Note: every value here is a machine-learned estimate of the named method's result; none was calculated or measured. Some random noise has been added.

Result for W(110)/CaO(110) (rock salt structure) with 12.4 atoms/nm² of H between film and substrate (remark: not checked against measurements), ML-r2SCAN level, film-substrate work of separation (including relaxation, with the impurity remaining on the surface where it is more stable): about 0.7 J/m2.
Question: For Cd(0001)/lithium niobate-type LiNbO3(11-20) with a sheet density of 9.8e14 Cl atoms per cm² between film and substrate (remark: not checked against measurements), what is the impurity-modified work of separation in ML-r2SCAN? Answer: about 0.51 J/m2.
What does ML-r2SCAN give for the work of separation (relaxed separated slabs minus the joined interface, per unit area, with the impurity on its preferred side) of Ti-ended Ti5Si3(0001) (Mn5Si3 structure) coated with Sr(001), with 5.6e14 atoms/cm² of O at the boundary (remark: not checked against measurements)? 1.35 J/m².
Going by ML-r2SCAN+rVV10, the relaxed work of separation for an interface holding 13.0 Zr atoms per square nanometre between Ir(111) and V-ended VB2(0001) (aluminium diboride structure) (remark: this method has passed no lab check, and failed one on pairs that react) should be 4.6 J/m2.
Density functional theory with ML-r2SCAN puts the relaxed separation work for Cu(111)/spinel-type MgGa2O4(001) with B impurities at 5.8e14 cm⁻² between film and substrate (remark: not checked against measurements) at 1.0 J/m².
The short answer is that the ML-r2SCAN+rVV10 separation energy per unit area (after relaxation, impurity kept on the side that minimizes the energy) for Ir(111) in contact with CuAl2-type Ni2B(101) across an interface containing an amount of B equivalent to 0.36 ML (remark: this method has passed no lab check, and failed one on pairs that react) is 4.7 J/m².
With exchange and correlation described by ML-r2SCAN+rVV10, the work of separation (relaxed separated slabs minus the joined interface, per unit area, with the impurity on its preferred side) for a film of Al(111) on B-ended ZrB2(0001) (aluminium diboride structure) with Cl impurities at 4.9e14 cm⁻² at the interface (remark: this method has passed no lab check, and failed one on pairs that react) is about 2.2 J/m2.
The ML-r2SCAN+rVV10 data give the interfacial work of separation for CuAu(101) on SiC(10-10) (4H structure) with H at an areal density of 4.0 nm^-2 where the two meet (remark: this method failed its lab check) as 1.37 J/m².
The ML-r2SCAN result for the relaxed separation energy per unit area of the Y(0001)/MoN(10-10) (δ-MoN structure) junction incorporating C at a dose of 2.3e14 cm^-2 (remark: not checked against measurements) is 2.35 J/m2.
Entry for the Ni(001)/zinc blende-type SiC(110) stack with an amount of O equivalent to 3/4 ML between the layers (remark: not checked against measurements): ML-r2SCAN separation energy per unit area (after relaxation, impurity kept on the side that minimizes the energy) = 2.30 J/m².
The work of separation after relaxation that ML-r2SCAN+rVV10 assigns to ZrSiO4(100) (zircon structure) coated with Rh(111), with 8.9 atoms/nm² of Al at the boundary (remark: this method failed a lab check: a work of adhesion's change between two substrates) is 1.4 J/m².
The predicted relaxed work of separation for Sn(100) on wolframite-type ZnWO4(010) with N impurities at 5.5e14 cm⁻² trapped beneath the film (remark: not checked against measurements), using ML-r2SCAN, is 0.34 J/m².
The ML-r2SCAN impurity-modified work of separation for a layer of Pt(001) on a substrate of Hf-ended orthorhombic perovskite-type SrHfO3(010) with 10.5 atoms of H per square nanometre sandwiched between them (remark: not checked against measurements) is 0.40 J/m2.
For Ti(0001) on VSi-ended A15-type V3Si(001) with a sheet density of 1.8e14 Al atoms per cm² trapped beneath the film (remark: this method has passed no lab check, and failed one on pairs that react), the relaxed separation work expected from ML-r2SCAN+rVV10 is about 4.2 J/m2.
The relaxed work of separation (cost per unit area of detaching the film, with the impurity on the more favourable face) obtained with ML-r2SCAN for the Ag(001)/Ta-ended Ta2AlC(0001) (211 MAX structure) interface after the addition of Si at 5.1 atoms per nm² (remark: not checked against measurements) is 2.23 J/m².
At the ML-r2SCAN+rVV10 level, the work of adhesion (energy per area to part the interface into relaxed surfaces, leaving the impurity where the energy is lower) for the CuZn(110)/CuAl2-type Ni2B(101) interface after the addition of a sheet density of 1.3e15 Cl atoms per cm² (remark: this method has passed no lab check, and failed one on pairs that react) is 1.8 J/m2.
The value we adopt for the ML-r2SCAN work of separation after relaxation of a film of Bi(0001) on LaScO3(010) (orthorhombic perovskite structure) with 6.9e14 atoms/cm² of C at the interface (remark: not checked against measurements) is about 0.0 J/m².
